Machine-learning estimates, not calculations

ML-HSE gives Sb on Ge's site next to Zn on Ge's site in rutile GeO2 (P42/mnm) a binding energy (> 0 is attractive) for (Sb_Ge–Zn_Ge)⁰ from Sb_Ge¹⁺ + Zn_Ge¹⁻ of 0.65 eV.

estimated HSE predicts that the O–S complex (O_S–S_i) in molybdenite (molybdenum disulfide) (No. 194) has a binding energy (> 0 is attractive) for E_F = E_v + E_g/2 of 0.6 eV.

ML-HSE predicts that the Mo–Mo complex (Mo_In–Mo_In) in c-indium oxide has a binding energy (> 0 is attractive) for (Mo_In–Mo_In)³⁺ from Mo_In¹⁺ + Mo_In²⁺ of -0.38 eV.

estimated HSE gives the Ga–Li complex (Ga_N–Li_i) in hexagonal gallium nitride a binding energy (> 0 is attractive) for (Ga_N–Li_i)⁵⁺ from Ga_N⁴⁺ + Li_i¹⁺ of -1.25 eV.

ML-predicted HSE predicts that Nb on La's site next to interstitial La in hexagonal La2O3 (P-3m1) has a binding energy (> 0 is attractive) for (Nb_La–La_i)³⁺ from Nb_La⁰ + La_i³⁺ of 1 eV.

ML-HSE predicts that the Si–Y complex (Si_As–Y_Ga) in zincblende gallium arsenide has a binding energy (> 0 is attractive) for (Si_As–Y_Ga)¹⁻ from Si_As¹⁻ + Y_Ga⁰ of -0.12 eV.

ML-predicted HSE predicts that the Al–Bi complex (Al_Si–Bi_C) in 4H-silicon carbide has a binding energy (> 0 is attractive) for (Al_Si–Bi_C)²⁻ from Al_Si¹⁻ + Bi_C¹⁻ of -0.19 eV.

surrogate HSE predicts that Zn on Si's site next to interstitial N in diamond cubic Si (Fd-3m) has a binding energy (> 0 is attractive) for (Zn_Si–N_i)¹⁺ from Zn_Si⁰ + N_i¹⁺ of 1.51 eV.

ML-predicted HSE predicts that the N–S complex (N_O–S_O) in zincite (zinc oxide) has a binding energy (> 0 is attractive) for (N_O–S_O)³⁺ from N_O³⁺ + S_O⁰ of 0.7 eV.

ML-predicted HSE predicts that Ba on In's site next to Ga on P's site in zinc-blende InP (F-43m) has a binding energy (> 0 is attractive) for (Ba_In–Ga_P)³⁺ from Ba_In¹⁺ + Ga_P²⁺ of 1.55 eV.

ML-estimated HSE predicts that Y on Si's site next to interstitial Li in alpha-quartz SiO2 (P3221) has a binding energy (> 0 is attractive) for (Y_Si–Li_i)⁰ from Y_Si¹⁻ + Li_i¹⁺ of 1.51 eV.

surrogate HSE predicts that the O–O complex (O_i–O_i) in diamond-cubic germanium (No. 227) has a binding energy (> 0 is attractive) for neutral defects of 0.6 eV.

ML-estimated HSE gives Re on Hf's site next to interstitial O in monoclinic HfO2 (P21/c) a binding energy (> 0 is attractive) for (Re_Hf–O_i)¹⁺ from Re_Hf¹⁺ + O_i⁰ of 1.24 eV.

estimated HSE predicts that the P–Cl complex (P_O–Cl_i) in theta-alumina has a binding energy (> 0 is attractive) for (P_O–Cl_i)²⁺ from P_O¹⁺ + Cl_i¹⁺ of 1.53 eV.

ML-predicted HSE predicts that the C–Si complex (C_As–Si_Al) in zincblende aluminum arsenide (No. 216) has a binding energy (> 0 is attractive) for neutral defects of 2.61 eV.

ML-estimated HSE predicts that the Sc–O complex (Sc_Si–O_i) in β-silicon nitride has a binding energy (> 0 is attractive) for n-type limit, E_F = E_c of -0.44 eV.

surrogate HSE predicts that the Cl–Na complex (Cl_Se–Na_i) in 2H-tungsten diselenide has a binding energy (> 0 is attractive) for (Cl_Se–Na_i)²⁺ from Cl_Se¹⁺ + Na_i¹⁺ of -0.36 eV.

surrogate HSE gives the Nb–Sb complex (Nb_Zr–Sb_Zr) in monoclinic zirconia a binding energy (> 0 is attractive) for (Nb_Zr–Sb_Zr)²⁻ from Nb_Zr¹⁻ + Sb_Zr¹⁻ of -0.07 eV.

surrogate HSE gives the As–As complex (As_O–As_O) in tetragonal rutile tin dioxide a binding energy (> 0 is attractive) for p-type limit, E_F = E_v of -4.08 eV.

ML-estimated HSE gives the Ag–H complex (Ag_Zn–H_i) in InGaZnO4 (IGZO) (No. 10) (an ordered alloy) a binding energy (> 0 is attractive) for p-type limit, E_F = E_v of 0.03 eV.

ML-predicted HSE predicts that the C–Na complex (C_Ga–Na_Ga) in monoclinic gallium oxide has a binding energy (> 0 is attractive) for neutral defects of 4.65 eV.

surrogate HSE gives the Mg–Sr complex (Mg_Si–Sr_Si) in zircon-type ZrSiO4 a binding energy (> 0 is attractive) for (Mg_Si–Sr_Si)³⁻ from Mg_Si²⁻ + Sr_Si¹⁻ of -0.07 eV.

ML-predicted HSE gives the H–Mn complex (H_i–Mn_i) in zincblende Si0.5Ge0.5 (No. 216) (an ordered alloy) a binding energy (> 0 is attractive) for neutral defects of 1.86 eV.

surrogate HSE predicts that Cl on As's site next to P on As's site in CuAu-I ordered InGaAs2 (P-4m2) (an ordered alloy) has a binding energy (> 0 is attractive) for E_F = E_v + E_g/2 of 0.03 eV.

ML-HSE gives the Al–Mn complex (Al_Sc–Mn_i) in cubic scandium oxide a binding energy (> 0 is attractive) for (Al_Sc–Mn_i)⁴⁺ from Al_Sc⁰ + Mn_i⁴⁺ of 0.85 eV.

ML-estimated HSE predicts that the Al–Fe complex (Al_Hf–Fe_Hf) in ordered Hf0.5Zr0.5O2 (No. 7) (an ordered alloy) has a binding energy (> 0 is attractive) for (Al_Hf–Fe_Hf)⁰ from Al_Hf⁰ + Fe_Hf⁰ of 0.53 eV.

ML-HSE predicts that Li on Ga's site next to interstitial F in zinc-blende GaP (F-43m) has a binding energy (> 0 is attractive) for E_F = E_v + E_g/2 of 0.18 eV.

estimated HSE gives the Ge–Ta complex (Ge_Al–Ta_Al) in w-aluminum nitride a binding energy (> 0 is attractive) for (Ge_Al–Ta_Al)⁰ from Ge_Al¹⁻ + Ta_Al¹⁺ of 1.6 eV.

estimated HSE predicts that the F–Mg complex (F_O–Mg_Y) in C-type yttrium oxide has a binding energy (> 0 is attractive) for n-type limit, E_F = E_c of -0.07 eV.

surrogate HSE gives the Sn–C complex (Sn_Ti–C_i) in rutile titanium dioxide a binding energy (> 0 is attractive) for E_F = E_v + E_g/2 of 0.05 eV.